Output of a DFT surrogate for real and hypothetical materials

Compound	Space group	Functional	Remark	Result
monoclinic TaON(100)/InSe(0001) [P6_3/mmc] stack	-	ML-r2SCAN+rVV10 with HSE06 band edges	-	valence-band offset (TaON minus InSe) -1.97 eV
Sc4Au3Zn	R-3m	ML-r2SCAN meta-GGA	-	G-modulus 40.8 GPa
HgScGe2O6	Pbca	ML-r2SCAN meta-GGA	-	static k value 12.5
RhPd2As2	P4/nmm	ML-HSE06 hybrid DFT	-	estimated band-gap energy 0.00 eV
Pt5CdSi	P4/mmm	ML-r2SCAN meta-GGA	-	formation enthalpy -0.47 eV per atom
La2CaSb2	P4/mbm	ML-r2SCAN+rVV10	-	plasma frequency 1.29 eV
hexagonal MgB2(10-10) grown on tetragonal BaTe3(100)	-	ML-r2SCAN+rVV10	this method failed a lab check	work per unit area to separate the interface into two free surfaces 1.58 J/m^2
CaGe2Fe2	P-3m1	ML-r2SCAN meta-GGA	-	average linear thermal expansion coefficient at 300 K 13.6 ×10⁻⁶ K⁻¹
amorphous Sr49Si33Al18 oxide	-	ML-r2SCAN meta-GGA	a learned potential made the glass	energy of formation per atom -3.19 eV per atom
AlYTeO6	P-31c	ML-r2SCAN meta-GGA	-	hole effective mass mh* 5.5 m0
TiRuTe	F-43m	ML-r2SCAN+rVV10	-	bulk elastic modulus 162 GPa
Mg2IrFeN	P4/mmm	ML-r2SCAN meta-GGA	-	plasma frequency 3.46 eV
SiAs2Se7	P1	ML-r2SCAN+rVV10	-	G-modulus 9.2 GPa
V3CrGaSi4Se14	R3m	ML-DD-RSH-CAM with spin-orbit coupling	-	estimated band-gap energy 1.30 eV
InP/Al0.375Ga0.625As heterojunction on Hg0.1875Mg0.8125S(001)	-	ML-HSE06 + SOC	this method failed a lab check	valence-band offset (InP minus Al0.375Ga0.625As) -0.13 eV
melt-quenched amorphous Si0.55Mg0.37Zr0.08O1.63	-	ML-r2SCAN+rVV10	a learned potential made the glass	ΔE_form -3.03 eV per atom